Estimates, from a fitted model

# ML-estimated Debye characteristic temperature [K]; ML-estimated tensile modulus [gigapascals]; ML-estimated volume per atom V₀ [Å³]; ML-estimated incompressibility [GPa]; ML-estimated thermal conductivity κ [W/mK]
VBi1.51Te0.49 (Pnnm, no. 58): 158 65 25.3 48.8 2.16
CuBiSe0.97Hf0.03O: 244 80 17.45 83 0.88
HoCu9.3Ga2.7: 321 140 13.55 124 37.4
VCr2Te4 (C2/m, no. 12): 204 74 23.2 45.7 1.73
Ti5Sn2Al0.75Sr0.25 (I4/mcm, no. 140): 358 140 18.74 107 2.51
BaZn2Bi2: 182 50 29.6 42.6 1.48
GaAg2Ba: 169 48 26.1 43.8 17.9
VAlGe: 473 190 14.93 121 6.1
NiGa2Zr: 393 190 15.53 132 18.2
LaGe3: 288 100 21.6 67 18.0
K0.6Ca0.4Cd3Ru4O12: 441 170 11.73 191 2.69
TeS0.01O1.99: 230 52 14.79 48.9 2.23
ZrCoSiRu: 423 250 14.07 207 16.7
CaPt2As2: 210 69 18.69 114 20.4
BiAu3: 139 63 19.64 113 27.8
Mn8Sb4S15: 259 55 21.5 41.8 1.36
Ni3Zr3O4: 444 210 12.01 187 7.2
Se2AuBr: 143 31 25.7 30.7 0.99
Sn2Fe3P2Mo5: 358 210 14.74 172 5.5
Co20Sn3O6: 338 150 11.38 165 10.2
VHf: 188 80 18.12 111 15.0
Te0.94S0.06: 150 40 33.2 19.9 1.26
Ce3SiC2: 277 100 21.3 77 2.34
Sr2CuTe0.53W0.47O6: 395 150 12.49 132 2.14
Sn3Hf: 221 90 23.2 84 26.0
Co2LaB2C: 492 200 11.78 174 23.6
Bi2Rh3.1Ga0.4O2: 220 110 16.12 134 9.0
Re5SiP2: 326 300 13.73 287 11.7
YSbSe: 266 100 25.1 73 10.3
AsPb3: 116 36 28.5 43.0 9.7
ZnP2S4: 224 30 22.1 18.7 2.09
Mn0.94Cu0.06MoSb3: 259 120 21.6 88 4.19